Estimates for ideal, clean interfaces

| compound | method | remark | work of separation [J/m²] |
|---|---|---|---|
| Pr(0001) on RuSi(100) | ML-r2SCAN+rVV10 | this method failed a lab check: work of separation | 3.51 |
| RuO₂(101) on CaCrO₄(110) | ML-r2SCAN+rVV10 | this method failed a lab check: work of separation | 0.88 |
| PdHg(110) on Cr₅B₃(112) | ML-r2SCAN+rVV10 | - | 2.91 |
| R-3m RbHoO2(10-14) on Fm-3m ThO2(111) | ML-r2SCAN+rVV10 | - | 0.88 |
| TiS₃(001) on BaBr₂(001) | ML-r2SCAN+rVV10 | - | 0.27 |
| NiAl(110) on cubic HfO₂(110) | ML-r2SCAN+rVV10 | this method failed a lab check: work of separation | 1.46 |
| Ta(110) on Pb-ended PbTiO3(100) (tetragonal perovskite structure) | ML-r2SCAN+rVV10 | this method failed a lab check: a work of adhesion's change between two substrates | 1.58 |
| LiPd(0001) on MgTiO₃(0001) | ML-r2SCAN+rVV10 | this method failed a lab check: work of separation | 2.23 |
| Ti₂N(110) on KErS₂(0001) | ML-r2SCAN+rVV10 | this method failed a lab check: work of separation | 1.06 |
| Pt(111) on a WO₂(100) (tugarinovite structure) substrate | ML-r2SCAN+rVV10 | this method has passed no lab check, and failed one on pairs that react | 2 |
| AcH₂(111) on BiI₃(011̄2) | ML-r2SCAN+rVV10 | this method failed a lab check: work of separation | 1.49 |
| TiSi₂(010) [Cmcm] on Zr₂Se(010) | ML-r2SCAN+rVV10 | - | 3.18 |
| Ni₃C(011̄2) on rhombohedral Al₂O₃(011̄2) | ML-r2SCAN+rVV10 | this method failed a lab check: work of separation | 1.92 |
| TaO₂(110) on Ba₂ZnAs₂(010) | ML-r2SCAN+rVV10 | this method failed a lab check: work of separation | 0.91 |
| LaRu₂(111) on PbI₂(0001) [4H polytype] | ML-r2SCAN+rVV10 | this method failed a lab check: work of separation | 1.06 |
| cubic C(110) on cubic GeTe(111) | ML-r2SCAN+rVV10 | - | 1.84 |
| Ta₆S(100) on ZnP₂(001) | ML-r2SCAN+rVV10 | this method failed a lab check: work of separation | 1.85 |
| Pb(111) on CaCl₂(010) | ML-r2SCAN+rVV10 | this method failed a lab check: work of separation | 0.21 |
| Ru(0001) on a TaN-terminated Ta₂N(101̄1) (ε-Fe2N structure) substrate | ML-r2SCAN+rVV10 | this method has passed no lab check, and failed one on pairs that react | 3.67 |
| TaTe₄(100) on CaO₂(001) | ML-r2SCAN+rVV10 | this method failed a lab check: work of separation | 0.35 |
| cubic CdS(110) on TlInSe₂(211) | ML-r2SCAN+rVV10 | - | 0.46 |
| Mo₃Ge(111) on La₂O₂S(0001) | ML-r2SCAN+rVV10 | this method failed a lab check: work of separation | 2.48 |
| Nb(110) on CaGa₂As₂(112̄0) | ML-r2SCAN+rVV10 | this method failed a lab check: work of separation | 2.5 |
| Mg₂Si(111) on WO₃(001) | ML-r2SCAN+rVV10 | - | 1.4 |
| Ca₃WO₆(010) on CuBr(110) | ML-r2SCAN+rVV10 | - | 0.89 |
| Pm-3m ThRh3(111) on Fm-3m Mg2Ge(111) | ML-r2SCAN+rVV10 | this method failed a lab check: work of separation | 2.17 |
| Pm-3m VTc(111) on P-3m1 SiTe2(0001) | ML-r2SCAN+rVV10 | - | 3.01 |
| I4/mcm Ir3Si(110) on Fm-3m Co2MnGa(110) | ML-r2SCAN+rVV10 | - | 4.88 |
| HfGe₂(021) on Bi₂O₂Se(103) | ML-r2SCAN+rVV10 | this method failed a lab check: work of separation | 1.23 |
| TiAl(101) on SrSnO3(001) (orthorhombic perovskite structure) | ML-r2SCAN+rVV10 | this method failed a lab check: a work of adhesion's change between two substrates | 3.38 |
| Fd-3m Bi2Ir2O7(100) on R-3c Ga2O3(01-12) | ML-r2SCAN+rVV10 | this method failed a lab check: work of separation | 1.3 |
| YPt₂(111) on NbRh₃(111) | ML-r2SCAN+rVV10 | - | 4.23 |